Machine-learning estimates, not calculations

With ML-estimated HSE06, we obtain for the La_Hf-Ta_Zr complex in HfZrO4 (space group Pc) (an ordered alloy) (remark: shallow levels aren't counted) a thermodynamic charge transition level (0/-1) from the valence band of 4.84 eV.
Calculations on Br on Sb's site next to C on Sb's site in zinc-blende GaSb with ML-predicted HSE06 (remark: shallow levels aren't counted) yield a ε(+1/0) above the valence band maximum of 0.5 eV.
Calculations on Ca on Mo's site next to Si on Mo's site in 2H-MoS2 (space group P63/mmc) with estimated HSE06 (remark: shallow levels aren't counted) yield a thermodynamic charge transition level (-2/-3) from the valence band of 1.35 eV.
With ML-predicted HSE06, we obtain for Ag on the C sublattice with Pd on the Si sublattice as its nearest neighbour in 4H-SiC (space group P63mc) (remark: shallow levels aren't counted) a ε(+2/+1) above the valence band maximum of 0.16 eV.
Calculations on Nb substituting for Cu paired with Te substituting for O in cuprite Cu2O with estimated HSE06 (remark: shallow levels aren't counted) yield a transition level above valence band (+2/+1) of 1.03 eV.
With ML-estimated HSE06, we obtain for copper in place of one boron atom next to sulfur at a nitrogen site in cubic BN (remark: shallow levels aren't counted) a thermodynamic 0/-1 level above the valence band of 2.42 eV.
With estimated HSE06, we obtain for a complex of the Ni_La substitutional defect and the N_i defect at nearest-neighbour separation in hexagonal La2O3 (space group P-3m1) (remark: shallow levels aren't counted) a ε(-2/-3) − E_V of 4.21 eV.
Calculations on the Se_O-Ni_i complex in rock-salt MgO with surrogate HSE06 (remark: shallow levels aren't counted) yield an energy of the +3/+2 transition above the valence band top of 0.58 eV.
With ML-predicted HSE06, we obtain for one C atom in an interstitial position next to the Ag_Si substitutional defect in silicon (remark: shallow levels aren't counted) a thermodynamic -1/-2 level above the valence band of 1.14 eV.
Calculations on Na on Ge's site next to Zn on Ge's site in quartz-type GeO2 with estimated HSE06 (remark: shallow levels aren't counted) yield a ε(-3/-4) − E_V of 4.06 eV.
With ML-predicted HSE06, we obtain for substitutional Be on the Zn site with Cd at a site normally held by Zn as its nearest neighbour in crystalline InGaZnO4, with Ga and Zn ordered in rows (remark: shallow levels aren't counted) a location of ε(+1/0) above the valence band edge of 0.37 eV.
Calculations on a pair made of Cu in an interstitial position and vanadium in an interstitial position in Ge with ML-predicted HSE06 hybrid DFT (remark: shallow levels aren't counted) yield a (+2/+1) double donor level above the valence band of 0.33 eV.